* FrNp(PO4)2 (P-1): ML-DFT (r2SCAN) μ_0M 0.122 T